Approximate values from a learned model for possibly hypothetical materials (not calculations).

[ML-DFT-r2SCAN] HfMgNi₂MoWO₁₀ [I-4], T/K = 300: heat-capacity-weighted anharmonic linewidth (% of frequency) = 3.13
[ML-r2SCAN+U] K₂Li₃GaO₄ [Pnma], T/K = 300: heat-capacity-weighted anharmonic linewidth (% of frequency) = 4.34
[ML-r2SCAN+rVV10] Mg₆CdBTe₃AsSe₄ [P6₃mc], T/K = 300: heat-capacity-weighted anharmonic linewidth (% of frequency) = 1.01
[ML-r2SCAN+U] Cr₂SO₆ [P4₂/mnm], T/K = 300: heat-capacity-weighted anharmonic linewidth (% of frequency) = 0.57